Surrogate-model predictions

1. BaB2Se6 (001) [Cmce] on KF (100) [Fm-3m]: ML-predicted r2SCAN+rVV10 work of separation 0.21 J/m²
2. LiGa (110) [Fd-3m] on Tm (0001) [P63/mmc]: ML-predicted r2SCAN+rVV10 work of separation 2.17 J/m²
3. Au (100) [Fm-3m] on CdS (100) [F-43m]: ML-predicted r2SCAN+rVV10 (remark: this method failed a lab check: work of separation) work of separation 1.11 J/m²
4. Co2FeAl (110) [Fm-3m] on Si3N4 (10-10) [P63/m]: ML-predicted r2SCAN+rVV10 (remark: this method failed a lab check: work of separation) work of separation 2.73 J/m²
5. Ba3P4 (110) [Fdd2] on CsCl (110) [Pm-3m]: ML-predicted r2SCAN+rVV10 work of separation 0.52 J/m²
6. Fm-3m Co(111) on I41/amd BaCu2O2(100): ML-predicted r2SCAN+rVV10 (remark: this method failed a lab check: work of separation) work of separation 1.36 J/m²
7. P63/mmc Zr(0001) on P-3m1 SrMg2N2(10-11): ML-predicted r2SCAN+rVV10 (remark: this method failed a lab check: work of separation) work of separation 1.41 J/m²
8. Pnma CaH2(001) on I41/amd GdVO4(110): ML-predicted r2SCAN+rVV10 work of separation 0.81 J/m²